Calculated results with some random noise added

4H-SiC, boron replacing carbon (B_C) by approximate HSE → transition level below conduction band (0/-1) 2.09 eV
ordered Hf0.5Zr0.5O2 [Pc], yttrium replacing zirconium adjacent to titanium replacing hafnium (Y_Zr–Ti_Hf), ordered alloy by approximate HSE → transition level below conduction band (0/-1) 4.68 eV